Estimates, from a fitted model

# ML-estimated lattice constant a [Å]; ML-estimated compression modulus [GPa]; ML-estimated hardness [HV]; ML-estimated thermal conductivity [W/(m K)]; ML-estimated formation enthalpy [eV/at.]
Ca₂Cu₂O₂PbS₂ (I4/mmm, no. 139) = 3.980 71 301 1.58 -1.6
SmInSe (P6̄2m, no. 189) = 5.335 59 217 8.5 -1.4
Cd₀.₅Be₀.₅Te (F4̄3m, no. 216) = 6.224 51 200 3.61 -0.44
Ga₀.₀₈Al₃.₉₂C₃ (R3̄m, no. 166) = 3.305 173 1050 14.0 -0.31
Al₂LaPb (Fm3̄m, no. 225) = 5.629 64 266 19.2 -0.48
Nb2SiO (P63/mmc) = 3.463 211 909 19.7 -1.4
NaSn0.3Ge0.7As (P63mc) = 4.211 35.8 282 1.76 -0.34
LuCoIn5 (P4/mmm) = 4.492 80 209 49.5 -0.29
Ta₀.₃Ni₀.₇ (Fm3̄m, no. 225) = 3.655 210 581 35.1 -0.30
NaGaNiCl₆ (P4₂/mnm, no. 136) = 6.81 21.4 137 1.52 -1.4
CsTlO₂ (R3̄c, no. 167) = 4.333 74 225 1.53 -1.1
TiAsF6 (I4/mmm) = 6.98 17.7 227 1.64 -2.8
TbRb₃Sb₂O₈ (P3̄m1, no. 164) = 5.930 55 307 1.75 -2.2
V₂GaFe₃ (P6₃/mmc, no. 194) = 4.711 187 928 12.5 -0.26
CrAg₃BrO₄ (P4/nmm, no. 129) = 7.25 51 159 0.89 -0.9
CsCu₃Se₂ (P3̄m1, no. 164) = 4.514 26.7 124 0.65 -0.56
F (Fm-3m) = 4.844 4.10 53 2.83 -0.16
RuS₃ (P6₃/mcm, no. 193) = 7.19 98 1025 10.6 -0.54
Pb₂PtS (Fm3̄m, no. 225) = 6.292 75 174 10.5 -0.41
CrFeGe (P-62m) = 5.209 139 494 5.5 -0.13
Sm₈P₁₁Pt₁₈ (P6̄m2, no. 187) = 5.313 166 521 9.1 -1.1
CeGeCrO₅ (P3₁, no. 144) = 6.77 147 1109 3.23 -2.8
Zr₃Bi₄P₄ (I4̄2m, no. 121) = 5.847 75 368 8.0 -0.69
Ti₁.₈₄Fe₀.₁₆CuS₄ (Fd3̄m, no. 227) = 10.71 100 367 1.65 -1.2
Hf₂Cu₃Zn₂ (R3m, no. 160) = 7.18 131 541 23.2 -0.27
Na₂As₂Sn₂O (I4/mmm, no. 139) = 4.505 35.2 228 1.23 -0.73
Al₃Sc₀.₈Hf₀.₂ (Pm3̄m, no. 221) = 4.315 93 283 36.7 -0.45
Nd0.9Tm0.1B5.9 (Pm-3m) = 4.215 170 2412 59 -0.48
Al0.83Zn0.17 (Fm-3m) = 5.168 76 149 138 -0.03
NaMnMg₂F₇ (Fd3̄m, no. 227) = 7.54 80 301 2.68 -3.5
SrGe₂Ru₂ (I4/mmm, no. 139) = 4.209 81 519 18.4 -0.52
LaSb₃ (Pm3̄m, no. 221) = 4.643 52 167 14.8 -0.74